non-crystalline Mg29.5Ge9.7Y4.8O56 by ML-r2SCAN (remark: a learned potential made the glass) => predicted electronic band gap taking tail states into account 3.6 eV
SiInS (space group C2/m), (10-1) surface, from the bulk band edges by ML-HSE06 => VBM depth below vacuum 5.4 eV
PbS(110)/antiperovskite Ca3SbN(110), lattice match 2 by ML-r²SCAN+rVV10 with HSE06 band edges => valence-band edge of the film above that of the substrate -1.0 eV
amorphous SiO2/HfO2 interface modified by an oxide layer of 75 at.% Be and 25 at.% Ti on a cation basis by ML-r2SCAN (remark: a learned potential made the glass; this method failed a lab check; the HfO2 is largely crystalline) => V_th shift 0.12 V
AgCrZrS4 (space group C2), Cl on S's site by ML-r²SCAN with HSE06 band edges (remark: further charges may be stable) => acceptor ionization energy (0/-1) 1.6 eV
AgO6Ta2 (space group C2/m) by ML-r2SCAN => bulk modulus B 122 GPa
platinum (Pt), interstitial Pt (Pt_i) diffusion, path: the easiest by ML-r²SCAN on a learned potential's paths => diffusion barrier 0.7 eV
C8Hf16InPbSi6 (space group Cm) by ML-r2SCAN => formation energy per atom -0.8 eV atom⁻¹